- La2GaSb2Pt4Au (P-4m2): ML-r2SCAN DOS(E<sub>F</sub>) 0.429 per eV per atom
- Al<sub>4</sub>Se<sub>3</sub> (aluminum selenide) (Pnnm, No. 58): ML-r2SCAN+rVV10 shifted to the HSE06 gap predicted absorption onset relative to the band gap 0.322 eV